Task: estimate the ML-r²SCAN with hybrid band edges result for an a-Be0.9Sn0.1O1.1 gate dielectric on GaN (remark: a learned potential made the glass; this method failed a lab check).
Answer: conduction-edge offset (Be0.9Sn0.1O1.1 minus GaN) 1.5 eV

Q: What does ML-r²SCAN+rVV10 give for amorphous IGTO (Sn:In:Ga = 67:26:7) (remark: a learned potential made the glass)?
A: The energy of formation ΔEf is -1.8 eV/atom.

Task: estimate the ML-RPBE result for the (112) surface of ThAuAl2 (space group Cmcm).
Answer: ΔE_H (RPBE) -0.4 eV

Task: estimate the ML-r²SCAN result for TiRhAs (space group F-43m) (remark: without LO-TO splitting).
Answer: highest-frequency Γ mode without LO–TO splitting 257 cm^-1

Task: estimate the ML-HSE06 result for GaGe4As (space group P3m1).
Answer: estimated electronic band gap 0.7 eV

Q: What does ML-r²SCAN+rVV10 give for the 1L MoS2/VN(100) interface?
A: The unrelaxed work of adhesion is 0.7 J m-2.

Q: What does ML-r²SCAN give for Li3Lu(BO3)2 (space group P-1)?
A: The static relative permittivity is 8.

Task: estimate the ML-r²SCAN result for the (0 0 1) face of ScRh5 (space group Cmmm).
Answer: vacuum work function 4.4 eV

Q: What does ML-r²SCAN give for an amorphous SiO2/HfO2 stack with an oxide layer whose cations are 75% gadolinium and 25% tellurium (remark: a learned potential made the glass; this method failed a lab check; the HfO2 is largely crystalline)?
A: The Vt shift is -0.47 V.

Q: What does ML-r²SCAN+rVV10 with HSE06 band edges give for P-3m1 Zr5Te6(10-10) on R-3m B(01-12) (remark: this method failed a lab check)?
A: The barrier height ΦBn is 1.2 eV.

Task: estimate the ML-r²SCAN result for the (0 0 1) face of Fr4Sr2Si4HgO12 (space group P21/c).
Answer: surface energy per unit area 0.3 J m-2

Task: estimate the ML-r²SCAN result for a single Y ↔ Ti site swap in Y4TiN4 (space group I4/m) (charge: 0).
Answer: swap energy ΔE_swap for two nearby atoms 1.5 eV

Task: estimate the ML-r²SCAN+U and HSE06 result for MgNiCoF6 (space group P-31c).
Answer: static relative permittivity 5.6

Q: What does ML-r²SCAN give for RhZnTe (space group P21/c) (remark: without LO-TO splitting)?
A: The highest-frequency Γ mode without LO–TO splitting is 236 cm^-1.

Task: estimate the ML-HSE06 result for HgAu2GeTe3S (space group Cm).
Answer: estimated electronic band gap 0.1 eV

Task: estimate the ML-r²SCAN+rVV10 result for H4C5N3 (space group P2/m).
Answer: electron effective mass m* 3 m_e

Q: What does ML-HSE06 + spin-orbit coupling give for an In0.1875Al0.125Ga0.6875As/ZnMgSe (Zn content 37.5%) heterostructure, (001) orientation, at the in-plane lattice constant of GaAs (remark: this method failed a lab check)?
A: The valence band lineup (In0.1875Al0.125Ga0.6875As measured from Zn0.375Mg0.625Se) is 1.4 eV.

Q: What does ML-r²SCAN give for the (100) surface of Ni3ZnO4 (space group I4/mmm)?
A: The IP is 4.7 eV.

Q: What does ML-r²SCAN give for Sc4B3Se (space group P-3m1)?
A: The shear modulus G is 70 GPa.

Task: estimate the ML-r²SCAN result for Y2Tl3PuO6 (space group Cc).
Answer: formation enthalpy -2.5 eV/atom

Q: What does ML-r²SCAN give for a neutral Ir vacancy defect in Y2Th3Nb2Sb5Ir3 (space group Pm) (iridium chemical potential at its upper limit)?
A: The energy of formation is 2.0 eV.

Q: What does ML-HSE06 give for Tl4Ce3NpS8 (space group P-1)?
A: The estimated electronic band gap is 2.5 eV.

Q: What does ML-HSE06 give for NaSiPrO4 (space group Pca21) (remark: 4f levels left out)?
A: The estimated electronic band gap is 6.2 eV.

Task: estimate the ML-r²SCAN+rVV10 result for BL Sr3Cu2O4I2 (remark: this method failed a lab check).
Answer: work of adhesion 0.29 J m-2

Q: What does ML-r²SCAN give for LiSc4AlSe8 (space group F-43m)?
A: The mh* is 1.0 m_e.

Q: What does ML-r²SCAN give for Au2SnSb (space group Pm)?
A: The B0 is 84 GPa.

Task: estimate the ML-HSE06 result for antisite Ga on the Li sublattice in alpha-Li5GaO4 (remark: further charges may be stable).
Answer: E(+1/0) - E_VBM 4.4 eV

Q: What does ML-r²SCAN+rVV10 with HSE06 band edges give for an O substitutional on I in RbI3 (space group Pnma) (remark: further charges may be stable)?
A: The E(+1/0) - E_VBM is 0.8 eV.

Q: What does ML-r²SCAN+rVV10 with HSE06 band edges give for a tetragonal ZnF2(100)/monoclinic InNbO4(11-1) stack?
A: The valence band lineup (ZnF2 measured from InNbO4) is -1.3 eV.

Q: What does ML-r²SCAN give for CaPd7 (space group Fm-3m)?
A: The shear modulus G is 43 GPa.

Task: estimate the ML-r²SCAN+rVV10 result for Rb4Ca3Cl10 (space group P21/m).
Answer: estimated electronic band gap 5.8 eV

Q: What does ML-HSE06 + spin-orbit coupling give for an In0.5Ga0.5As0.875P0.125/GaAsSb (Sb content 68.75%) heterostructure, (110) orientation, at the in-plane lattice constant of InAs (remark: this method failed a lab check)?
A: The conduction band lineup (GaAs0.3125Sb0.6875 measured from In0.5Ga0.5As0.875P0.125) is 0.5 eV.